Approximate values from a learned model for known or invented materials (not simulated directly)

Formula & Symmetry & Theory & Unscreened plasma frequency [eV] \\
\hline
Ca2In19SnBi10 & P2221 & ML-r2SCAN+rVV10 & 2.71 \\
rhombohedral Ir12Pd5Sn2 & #166 & ML-r2SCAN meta-GGA & 3.85 \\
orthorhombic Al6BaFe2Ga18 & #18 & ML-r2SCAN meta-GGA & 3.07 \\
orthorhombic FMn2O3 & #31 & ML-r2SCAN+U & 1.14 \\
rhombohedral B4BaO12Y3 & #155 & ML-r2SCAN meta-GGA & 0.56 \\
Ba2CuAs3 & Cmc21 & ML-r2SCAN meta-GGA & 1.39 \\
rhombohedral BaInZn2 & #160 & ML-r2SCAN meta-GGA & 4.19 \\
trigonal Co3InRh5Zn3 & #156 & ML-r2SCAN meta-GGA & 4.64 \\